tetragonal Sn (space group I4₁/amd), dilute Mn solute by ML-DFT-r2SCAN -> enthalpy of solution from the pure element 0.54 eV
interface of CaZrO₃ with PbTiₓGe₁₋ₓO₃ (x = 0.25), pseudomorphic on LaAl₀.₇₅In₀.₂₅O₃(001) by an ML model of a dielectric-dependent hybrid + spin-orbit coupling (remark: this method failed a lab check) -> band offset VBM(first layer) − VBM(second layer) -1.30 eV
K (110)–Ti₂N (101) interface by ML-r2SCAN+rVV10 (remark: this method failed a lab check) -> work of interfacial separation per unit area 0.83 J/m²
Al6Ge5 (space group R-3c), Ru on Ge's site by ML-DFT-HSE06 (remark: further charges may be stable) -> E(0/-) - E_VBM 0.48 eV